CsRb3H4Cl4 (space group P2_1/c, monoclinic); ML-HSE06; clamped-ion dielectric permittivity ε(∞): 2.27
Li4ZrF8 (space group Pnma); ML-r2SCAN; clamped-ion dielectric permittivity ε(∞): 2.21
2H-strontium cobaltite; ML-r2SCAN+U and HSE06; clamped-ion dielectric permittivity ε(∞): 5.48
KVWO6 (space group Cc, monoclinic); ML-r2SCAN; clamped-ion permittivity ε∞ computed with the r2SCAN functional: 4.64